Be2TeSe [Pna21] / ML-GW (G₀W₀@r2SCAN) / predicted band gap 4.03 eV
La6Re12Os3C7 [C2/m] / ML-HSE06 / predicted band gap 0.00 eV
MgTa4CuNi4O16 [Cmcm] / ML-HSE06 / predicted band gap 3.31 eV
C17H14Cl2O3 [P-1] / ML-HSE06 / predicted band gap 3.67 eV
Ba2Ca2LaAgF16 [Immm] / ML-HSE06 / predicted band gap 2.61 eV
AgGa3SbAsTe2 [Pmc2_1] / ML-HSE06 / predicted band gap 0.58 eV
TlSrO2Br [P2_1/m] / ML-DD-RSH-CAM with spin-orbit coupling / predicted band gap 4.36 eV
Mn4GeSe8 [F-43m] / ML-HSE06 / predicted band gap 0.00 eV
Sr2CaAs2 [P2_1/c] / ML-HSE06 / predicted band gap 2.07 eV
Cs2K2LiYH12 [P1] / ML-HSE06 / predicted band gap 3.64 eV
Cd5Te6 [P-3m1] / ML-HSE06 / predicted band gap 0.17 eV
CuIn3As2Se2 [P-4m2] / ML-HSE06+D3 / predicted band gap 0.52 eV
Ba3Lu2O6 [I4/mmm] / ML-HSE06 / predicted band gap 3.76 eV
Sr4Ce4O11(O2) [Pm] / ML-HSE06 / predicted band gap 3.89 eV
PdNbCoGa [F-43m] / ML-HSE06 / predicted band gap 0.00 eV
La2NHF2 [Ibam] / ML-HSE06 / predicted band gap 3.48 eV
SrZnSnF6 [P312] / ML-HSE06 / predicted band gap 4.88 eV
Li2PbI4 [Cmmm] / ML-HSE06 / predicted band gap 3.39 eV
Ba2Pd3O8 [C2/m] / ML-HSE06 / predicted band gap 2.27 eV
K2CdTeBr6Cl2 [P-1] / ML-HSE06 / predicted band gap 3.22 eV
CaC2O4·3H2O [P-1] / ML-HSE06 / predicted band gap 5.51 eV
Rb2KMg2H7 [I4/mmm] / ML-GW (G₀W₀@r2SCAN) / predicted band gap 5.69 eV
Lu3O4F [R-3m] / ML-HSE06 / predicted band gap 5.83 eV
CsNaHgBr4 [P-1] / ML-HSE06 / predicted band gap 3.45 eV
TlYSe2 [P-1] / ML-GW (G₀W₀@r2SCAN) / predicted band gap 2.36 eV
PbHg2ZnF8 [P2/m] / ML-HSE06 / predicted band gap 3.65 eV
RbCu2Br3 [Cmcm] / ML-GW (G₀W₀@HSE06) / predicted band gap 3.91 eV
Ca3Pb2S7 [I4/mmm] / ML-HSE06 / predicted band gap 0.00 eV
ordered Hf0.5Ti0.5Po2 [P2/m] / ML-HSE06 / predicted band gap 0.00 eV
SrAuF6 [P-1] / ML-HSE06 / predicted band gap 2.56 eV
Gd2YO3ClF2 [P-3m1] / ML-HSE06 / predicted band gap 5.65 eV
BaBe3Cd8Te12 [P1] / ML-HSEsol / predicted band gap 1.97 eV